Estimates, from a fitted model

# ML-estimated formation enthalpy per atom [eV per atom]
YF2: -3.7
Hg2Ag: -0.05
RhSF: -1.1
Zr2Ir3: -0.8
Gd2BO2: -2.6
Li2PtS3: -0.9
K2NiSnS4: -0.9